Estimated by a model fitted to DFT

We ran surrogate DFT-r2SCAN on Si_i diffusion in hafnium oxide (HfO2) in P21/c (monoclinic, neutral) and found that its migration barrier is 2.43 eV.
When Ga on C's site next to Mg on Si's site in 4H-SiC in P63mc is calculated with surrogate DFT-HSE06 (remark: shallow levels aren't counted), the transition level below conduction band (+2/+1) is 2.98 eV.
We ran ML-estimated DFT-r2SCAN on Ag_i diffusion in alumina (Al2O3) in R-3c (corundum, neutral) and found that its migration barrier is 1.32 eV.
When a Cl_Si-F_i pair in silicon (Si) is calculated with estimated DFT-HSE06 (remark: shallow levels aren't counted), the transition level above valence band (+1/0) is 0.9 eV.
We ran ML-estimated DFT-HSE06 on a Li_Si-Va_O pair in alpha-quartz silica (remark: shallow levels aren't counted) and found that its transition level above valence band (-1/-2) is 5.35 eV.
When a C_O-Cu_i pair in β-gallium oxide is calculated with ML-predicted DFT-HSE06, the binding energy (positive if they attract) (C_O(0) + Cu_i(+1) → C_O–Cu_i(+1)) is 0.57 eV.
When Li on Zr's site next to W on Zr's site in monoclinic ZrO2 in P21/c is calculated with ML-estimated DFT-HSE06, the binding energy (positive if they attract) (between neutral defects) is 4.59 eV.
When a vacancy of In next to a vacancy of In in InGaZnO4 in P2/m (an ordered alloy) is calculated with estimated DFT-HSE06, the binding energy (positive if they attract) (v_In(-1) + v_In(0) → v_In–v_In(-1)) is 1.38 eV.
When an As_N-Co_i pair in gallium nitride (GaN) is calculated with estimated DFT-HSE06 (remark: shallow levels aren't counted), the transition level above valence band (+3/+2) is 0.44 eV.
We ran ML-estimated DFT-HSE06 on an As_Zr-Zn_Zr pair in HZO (HfZrO4) in Pc (ordered alloy phase) and found that its binding energy (positive if they attract) (Fermi level at the conduction band's bottom) is -0.48 eV.
When Se on O's site next to Sn on Zn's site in wurtzite ZnO in P63mc is calculated with surrogate DFT-HSE06, the binding energy (positive if they attract) (Se_O(0) + Sn_Zn(+2) → Se_O–Sn_Zn(+2)) is 0 eV.